hexagonal HfAl4C4 in P63mc was studied in ML-r2SCAN meta-GGA, where its formation enthalpy equals -0.35 eV/atom.